Estimates from a network trained on simulations for real and hypothetical materials (not calculations).

ML-r2SCAN run on La5Ti6RuN9 (lanthanum titanium ruthenium nitride) [Imm2] finished: bulk resistivity at room temperature = 78 μΩ·cm
ML-PBEsol run on intermetallic TiFeAg [Pc] finished: bulk resistivity at room temperature = 36.1 μΩ·cm
ML-r2SCAN run on intermetallic Ba4AgGa3 [Pmm2] finished: bulk resistivity at room temperature = 137 μΩ·cm
ML-PBEsol run on MnRhSb (manganese rhodium antimonide) [F-43m] finished: bulk resistivity at room temperature = 24.7 μΩ·cm
ML-PBEsol with spin–orbit coupling run on Ba3SrAu [Pm-3m] finished: bulk resistivity at room temperature = 58 μΩ·cm
ML-r2SCAN run on CuNb2AsS2 [R3m] finished: bulk resistivity at room temperature = 92 μΩ·cm
ML-r2SCAN run on AgTe2 [Pnnm] finished: bulk resistivity at room temperature = 39.4 μΩ·cm
ML-r2SCAN run on Ca2YbHfMn2Ga2 [Pnma] finished: bulk resistivity at room temperature = 111 μΩ·cm
ML-r2SCAN run on intermetallic GaZnRh [Cmcm] finished: bulk resistivity at room temperature = 15.3 μΩ·cm
ML-r2SCAN run on Ti3MoB4 (titanium molybdenum boride) [Amm2] finished: bulk resistivity at room temperature = 14.4 μΩ·cm
ML-r2SCAN run on intermetallic VGa3 [I4/mmm] finished: bulk resistivity at room temperature = 28.4 μΩ·cm
ML-r2SCAN run on Ti3NbN3 (titanium niobium nitride) [Cmcm] finished: bulk resistivity at room temperature = 44.1 μΩ·cm